| formula | symmetry | functional | remark | result |
|---|---|---|---|---|
| IrO2 (110)–ML PtS2 interface | - | ML-r2SCAN+rVV10 with HSE06 band edges | this method failed a lab check | barrier height Φ_Bn 1.4 eV |
| Hf5Sc2TaFe4Ru | Cmcm | ML-r²SCAN | - | estimated bandgap 0.0 eV |